Machine-learning estimates, not calculations

surrogate HSE06 run on α-quartz SiO2, single Ca atom replacing Si and an extra K atom between lattice sites on neighbouring sites finished: complex binding energy, Ca_Si(0) + K_i(+1) → Ca_Si–K_i(+1) = 1.56 eV
surrogate HSE06 run on wurtzite AlN [P63mc], Sn_Al-Ti_Al pair finished: binding energy associated with Sn_Al(+1) + Ti_Al(0) → Sn_Al–Ti_Al(+1) = 0.1 eV
surrogate HSE06 run on baddeleyite-type HfO2, Ba_Hf-Br_O pair finished: binding energy when E_F lies at mid-gap = 1.19 eV
ML-estimated HSE06 run on wurtzite GaN, Mo_Ga substitution beside an iron atom occupying a gallium site (remark: shallow levels aren't counted) finished: thermodynamic +3/+2 level above the valence band = 0.64 eV
ML-estimated HSE06 run on hexagonal La2O3, nearest-neighbour pair of a single Si atom replacing La and In at a site normally held by La (remark: shallow levels aren't counted) finished: location of ε(+2/+1) above the valence band edge = 0.36 eV
ML-estimated HSE06 run on Hf0.5Zr0.5O2 in hafnia's polar orthorhombic form, with Hf and Zr in alternate (001) planes, nearest-neighbour pair of O at an interstitial site and one As atom in place of a host Hf atom (remark: shallow levels aren't counted) finished: E_C − ε(-3/-5) = 0.55 eV
ML-predicted HSE06 run on zinc-blende GaSb, F_Sb-Si_Sb complex finished: neutral binding energy = 0.56 eV
estimated HSE06 run on zinc-blende GaP [F-43m], V_P-K_i complex finished: pair binding energy for a Fermi level at mid-gap = 0.95 eV
ML-estimated HSE06 run on bulk 2H-MoS2, Ba_Mo-Mg_Mo pair (remark: shallow levels aren't counted) finished: E(-2/-3) − E_VBM = 1.27 eV
surrogate HSE06 run on zinc-blende GaAs [F-43m], single Si atom replacing Ga directly beside an interstitial Ni atom finished: binding energy for Si_Ga(+1) + Ni_i(0) → Si_Ga–Ni_i(+1) = 0.1 eV
surrogate HSE06 run on bixbyite Y2O3, first-neighbour pair formed by S on the O sublattice and the Nb-on-Y substitution finished: binding energy (positive if they attract) (Nb_Y(0) + S_O(-1) → Nb_Y–S_O(-1)) = 0.83 eV
estimated HSE06 run on α-quartz GeO2 [P3121], single Sc atom replacing Ge in the first coordination shell of Al at a site normally held by Ge (remark: shallow levels aren't counted) finished: transition level above valence band (+1/0) = 1.16 eV
estimated HSE06 run on bixbyite In2O3 [Ia-3], complex of N at an O site and a Co interstitial (remark: shallow levels aren't counted) finished: E_C − ε(+2/+1) = 1.08 eV
ML-predicted HSE06 run on zinc-blende SiGe [F-43m], first-neighbour pair formed by substitutional Mn on the Ge site and Ga occupying one Si site, an ordered alloy finished: fixed-charge binding energy (q = -1) = 0.23 eV
surrogate r2SCAN run on zinc-blende ZnTe, vacancy-mediated As_Te (V_Te partner) with charge 0 finished: migration barrier = 1.73 eV
ML-predicted HSE06 run on CuAu-type InGaAs2, Hf_Ga substitutional defect and P occupying one Ga site on neighbouring sites, an ordered alloy finished: binding energy for all-neutral constituents = 0.25 eV
ML-estimated HSE06 run on ceria (CeO2), silver at a cerium site paired with an O_i interstitial (remark: shallow levels aren't counted) finished: -3/-5 level relative to the VBM = 2.83 eV
surrogate r2SCAN run on SiC [F-43m], +1 state of Hf(i), 3C finished: hopping barrier for long-range diffusion = 1.8 eV
estimated HSE06 run on zinc-blende ZnS, substitutional Li on the Zn sublattice paired with a H atom at an interstitial site finished: binding energy (positive if they attract) (Fermi level at mid-gap) = 1.02 eV
ML-predicted HSE06 run on zinc-blende CdTe [F-43m], single Cl atom replacing Te and Zn occupying one Cd site side by side finished: binding energy of the complex formed via Cl_Te(+1) + Zn_Cd(0) → Cl_Te–Zn_Cd(+1) = 0.06 eV
ML-predicted HSE06 run on germanium, 1NN complex of the Ni interstitial with Ga substituting for Ge finished: binding energy (positive if they attract) (Ga_Ge(-1) + Ni_i(0) + h⁺ → Ga_Ge–Ni_i(0)) = 0.39 eV
estimated r2SCAN run on CaF2 [Fm-3m], migration of interstitial La, fluorite-type, charge +3 finished: activation energy for migration = 3.03 eV
ML-estimated r2SCAN run on β-Ga2O3, -1 state of interstitial I finished: kinetic barrier to long-range diffusion = 0.8 eV
ML-predicted HSE06 run on monoclinic ZrO2, Re on Zr's site next to interstitial O finished: association energy for Re_Zr(-1) + O_i(-2) → Re_Zr–O_i(-3) = -0.21 eV
ML-estimated HSE06 run on bixbyite Sc2O3, diffusing Mn interstitials in charge state +2 finished: long-range migration barrier = 1.01 eV
ML-HSE06 run on zinc-blende InP [F-43m], nearest-neighbor pair of substitutional phosphorus on the indium sublattice and substitutional gallium on the phosphorus sublattice (remark: shallow levels aren't counted) finished: distance of the +2/+1 level below the conduction band = 1.05 eV
ML-HSE06 run on zircon (ZrSiO4), 1NN complex of a single P atom replacing O with substitutional Ta on the Si site finished: binding energy for P_O(-1) + Ta_Si(0) → P_O–Ta_Si(-1) = 0.71 eV
surrogate HSE06 run on rhombohedral LaAlO3 [R-3c], Mo_La-P_O pair finished: binding energy of the neutral pair = 2.4 eV
ML-predicted HSE06 run on zinc-blende AlAs, arsenic vacancy beside selenium on the arsenic site finished: binding energy (positive if they attract) (Se_As(+1) + v_As(+1) → Se_As–v_As(+2)) = -0.08 eV
ML-predicted HSE06 run on rutile TiO2 [P42/mnm], nearest-neighbor pair of Hf on the Ti site and an Al atom occupying a Ti site finished: binding energy (positive if they attract) (Al_Ti(-1) + Hf_Ti(0) → Al_Ti–Hf_Ti(-1)) = -0.05 eV
ML-predicted HSE06 run on corundum (Al2O3), nearest-neighbor pair of a N_i interstitial and Zn at an Al site finished: binding energy at E_F = the conduction band's bottom = -0.37 eV
ML-HSE06 run on litharge-type SnO, Si_Sn-O_i complex finished: binding energy associated with Si_Sn(0) + O_i(0) → Si_Sn–O_i(0) = 0.53 eV